Learned estimates of DFT results for real and hypothetical materials:

compound & space group & case & functional & remark & result \\
\hline
Tl4Mn5O12 & C2/c & - & ML-DFT-r2SCAN & - & ΔE_f -1.61 eV per atom \\
BeAlO(PO4) & Pnma & at 300 kelvin & ML-DFT-r2SCAN & - & lattice thermal conductivity κ_l in the absence of isotopic disorder 12.6 W/m·K \\
LuTi30Ni31 & R-3 & - & ML-DFT-r2SCAN & - & modulus of rigidity (G) 46.5 GPa \\
copper indium diselenide (110) covered by BaAgSb(10-12), lattice match 2 & - & - & ML-r2SCAN+rVV10 with HSE06 band edges & - & barrier height for holes going from BaAgSb to CuInSe2 0.96 eV \\
sodium(100) on lithium iodide (100) & - & - & ML-r2SCAN+rVV10 with HSE06 band edges & this method failed a lab check & n-SBH 1.14 eV \\
P6H3Cl2OTl & P21/c & vacancy on the P sublattice (V_P) & ML-r2SCAN+rVV10 with HSE06 band edges & further charges may be stable & charge-state transition level (+/0) referenced to the VBM 1.28 eV \\
Fm-3m Cu(100) on Cmcm InVO4(011) & - & - & ML-r2SCAN+rVV10 with HSE06 band edges & this method failed a lab check & n-SBH 1.22 eV \\
Al0.0625Ga0.9375As0.5625Sb0.4375/Hg0.6875Mg0.3125Se interface, pseudomorphic on InP(001) & - & - & ML-HSE06 + SOC & this method failed a lab check & barrier height for electrons going from Al0.0625Ga0.9375As0.5625Sb0.4375 to Hg0.6875Mg0.3125Se -0.86 eV \\
C2H2AgClN2Se2 & P212121 & - & ML-r2SCAN+rVV10 & - & modulus of rigidity (G) 7.0 GPa \\
tantalum diboride (0001) deposited on lanthanum oxyselenide (01-11) & - & - & ML-r2SCAN+rVV10 & this method failed a lab check & work of interfacial separation 1.73 J m-2 \\
amorphous Lu2Ta2O5 on Si & - & - & ML-r2SCAN with hybrid band edges & a learned potential made the glass; this method failed a lab check & electron tunneling barrier 1.36 eV \\
Li2MgBr4 & Cmmm & Cr at the Li position (Cr_Li) & ML-r2SCAN with HSE06 band edges & further charges may be stable & acceptor ionization energy (0/-) 5.16 eV \\
Cs2MgGeS4 & P-1 & Al at the Mg position (Al_Mg) & ML-DD-RSH-CAM & further charges may be stable & charge-state transition level (+/0) referenced to the VBM 3.91 eV \\
ML tin monoxide/Ti3C2Cl2 & - & - & ML-r2SCAN+rVV10 with HSE06 band edges & this method failed a lab check & n-SBH 2.50 eV \\
Mn2Au(110) on rhombohedral indium oxide (0001) & - & - & ML-r2SCAN+rVV10 with HSE06 band edges & this method failed a lab check & n-SBH -0.44 eV \\
LiYbTa2O7 (001) surface & I-4m2 & - & ML-DFT-r2SCAN & - & VBM depth below vacuum 6.13 eV \\
sodium bismuth sulfide (NaBiS2) & Ccc2 & neutral vacancy on the S sublattice (V_S), S-rich chemical potentials & ML-r2SCAN+rVV10 & - & defect formation enthalpy ΔH_f 2.02 eV \\
CaCoAuP (001) surface & P4/nmm & - & ML-DFT-r2SCAN & - & sulfur adsorption energy calculated with the r²SCAN functional -2.16 eV \\
Ag(111) on SiO2(0001) (quartz structure) & - & - & ML-r2SCAN+rVV10 & this method failed a lab check & work of separation (WoS) 0.31 J m-2 \\
CuPd(110)/potassium bromide (110) & - & - & ML-r2SCAN+rVV10 & this method failed a lab check & work of separation (WoS) 0.61 J m-2 \\
titanium monoantimonide–H-terminated diamond(001) interface & - & - & ML-r2SCAN with HSE06 band edges & this method failed a lab check & n-SBH 4.91 eV \\
Cs4CdBi2 & P-4n2 & C on Bi's site & ML-r2SCAN+rVV10 with HSE06 band edges & further charges may be stable & acceptor ionization energy (0/-) 0.94 eV \\
Zn0.375Mg0.625S/germanium interface, pseudomorphic on Ge(110) & - & - & ML-HSE06 + SOC & this method failed a lab check & barrier height for electrons going from Zn0.375Mg0.625S to Ge -0.28 eV \\
KSbO3/PbZr0.25Ti0.75O3 on KTaO3(001) & - & - & an ML model of a dielectric-dependent hybrid + SOC & this method failed a lab check & barrier height for holes going from KSbO3 to PbZr0.25Ti0.75O3 -1.32 eV \\